Estimated by a model fitted to DFT

| compound | space group | system | theory | result |
|---|---|---|---|---|
| C | Fd-3m | Cd_int(+1), diamond-cubic | surrogate r2SCAN | migration barrier 2.54 eV |
| zinc-blende ZnSe | - | interstitial Mo with charge +2 | estimated HSE06 | hopping barrier for long-range diffusion 1.16 eV |
| InP | - | interstitial vanadium diffusion, 1+ charge state | surrogate DFT-r2SCAN | migration barrier 1.02 eV |
| rock-salt MgO | - | interstitially diffusing S with charge -2 | surrogate r2SCAN | migration barrier 1.86 eV |
| SiC | P63mc | -2 state of Si-site Mg with an adjacent Si vacancy, 4H | surrogate HSE06 | kinetic barrier to long-range diffusion 3.95 eV |
| HfSiO4 | I41/amd | C in interstitial configuration, q = +2, zircon-type | estimated r2SCAN | diffusion barrier 1.76 eV |
| InGaZnO4 | - | Ta_i in charge state +2, ordered crystalline | ML-r2SCAN | diffusion barrier 1.23 eV |
| In2O3 | - | diffusing W interstitials with charge +3, bixbyite | estimated r2SCAN | migration barrier 1.75 eV |
| Rh | Fm-3m | vanadium migration by the vacancy mechanism, fcc, on Rh's site, paired with a vacancy of Rh | ML-estimated r2SCAN meta-GGA | migration barrier 1.63 eV |
| TiC | Fm-3m | Ta substituting C and migrating via a C vacancy, rock-salt | surrogate r2SCAN | hopping barrier for long-range diffusion 5.13 eV |
| Si | Fd-3m | migration of interstitial Mn, diamond-cubic, charge +3 | ML-estimated HSE06 | diffusion barrier 0.93 eV |
| wurtzite AlN | - | Pt interstitial carrying total charge +1 | ML-estimated r2SCAN | kinetic barrier to long-range diffusion 1.18 eV |
| GaP | - | Sb_i^+1, zinc-blende | ML-estimated r2SCAN | activation energy for migration 0.9 eV |
| fluorite-type NiSi2 | - | Sr_Si-V_Si pair | estimated r2SCAN | migration enthalpy 2.16 eV |
| SiO2 | - | interstitial Br atom, q = +1, α-quartz | surrogate r2SCAN | migration barrier 0.54 eV |
| HfO2 | - | N_int [-3], monoclinic | ML-estimated HSE06 | activation energy for migration 2.32 eV |